* NbO₄ in C2/c, no. 15: ML-r2SCAN+rVV10 electron band mass 2.8 m0
* AlSi in I4/mmm, no. 139: ML-r²SCAN formation energy 0.22 eV atom⁻¹
* a-Se₀.₄₈Hf₀.₃₄La₀.₁₈: ML-r2SCAN+rVV10 (remark: a learned potential made the glass) volumetric mass density 8.52 g/cm³
* Ba6Sn2AsF in C2/c: ML-HSE estimated band gap 0.49 eV
* Y₃Pd₂Ga in P4/mmm, no. 123: ML-r²SCAN bulk elastic modulus 87 GPa
* Cs2ReI4Br2 in C2/m, (11-2) surface: ML-r2SCAN+rVV10 surface energy per unit area 0.17 J m⁻²
* Ta4Ga2C in Pbam, (111) surface: ML-r²SCAN work function φ 4.01 eV
* platinum diphosphide in Pa3̄, no. 205, O substituting for P: ML-r2SCAN with HSE06 band edges (remark: further charges may be stable) ε(−/0) − Ev 1.11 eV
* BaSrZnGa(011̄2) surface in R3m, no. 160: ML-RPBE RPBE Ead(CO) -0.88 eV
* solid solution of iodine in silver at a temperature of 500 K: ML-r²SCAN grain-boundary segregation free energy ΔG_seg -0.66 eV
* Ba2BiGa11O20 in Cm, at 300 K: ML-r2SCAN+U κL (isotopically pure) 1.93 W/mK
* cubic ZrC (100) on a tetragonal ZrO₂ (001) substrate: ML-r2SCAN+rVV10 with HSE06 band edges (remark: this method failed a lab check) electron injection barrier 1.79 eV
* Mo₂P₄O₁₅ in P2₁, no. 4: ML-r2SCAN+U formation energy -2.29 eV atom⁻¹
* paracelsian (barium aluminosilicate): ML-r²SCAN formation energy -3.27 eV atom⁻¹
* Sr₂TaN₃(010) surface in C2/c, no. 15, from the bulk band edges: ML-r²SCAN ionization potential 2.56 eV
* monolayer arsenene on Os(10-10): ML-r2SCAN+rVV10 work of adhesion W_adh for rigid separation 3.22 J m⁻²